Please note that all values here are machine-learned estimates of the indicated method's results, not actual calculations or measurements. Some random noise has been added.

The ML-DFT (r2SCAN) value of the work of adhesion (energy per area to part the interface into relaxed surfaces, leaving the impurity where the energy is lower) for a layer of Pd(001) on a substrate of bixbyite-type In2O3(110) with oxygen at 2.8 atoms per nm² sandwiched between them (remark: not checked against measurements) is 0.9 J/m².
Next is the Co(0001)-on-ScPO4(100) interface carrying 3.9 fluorine atoms per square nanometre (remark: this method failed a lab check: a work of adhesion's change between two substrates), where ML-r2SCAN+rVV10 puts the interfacial work of separation (both surfaces relaxed, impurity retained by the one that binds it more strongly) at 0.8 J/m².
Modelling Ni(111) deposited over boron impurities at 9.0e14 cm⁻² on Ta-terminated tungsten carbide-type TaN(0001) (remark: not checked against measurements) with ML-DFT (r2SCAN), one finds that the relaxed work of adhesion is 5.33 J/m².
Entry for the Au(001)-on-baddeleyite-type HfO2(111) interface carrying 12.3 atoms of sulfur per square nanometre (remark: not checked against measurements): ML-DFT (r2SCAN) relaxed work of separation = about 0.15 J/m².
We report the ML-DFT (r2SCAN) relaxed separation energy per unit area for Ag(001) bonded to SrMoO3(110) with 3.8 hydrogen atoms per square nanometre in between (remark: not checked against measurements) as 0.32 J/m².
The relaxed film-substrate work of separation for β-silicon nitride-type Si3N4(0001) covered first with 1 ML of hydrogen and then with Pd(001) (remark: not checked against measurements), according to ML-DFT (r2SCAN), is 1.3 J/m².
With the ML-r2SCAN+rVV10 functional, the relaxed separation work (lower of the values for leaving the impurity on the film or on the substrate) for TiN(001) on TiSi(210) with 0.15 ML of chlorine between them (remark: this method has passed no lab check, and failed one on pairs that react) works out to 0.7 J/m².
Property: film-substrate work of separation (including relaxation, with the impurity remaining on the surface where it is more stable); system: Hf-terminated SrHfO3(101) covered first with 12.1 atoms/nm² of carbon and then with TiN(001) (remark: this method failed a lab check: a work of adhesion's change between two substrates); ML-r2SCAN+rVV10 value: 0.76 J/m².
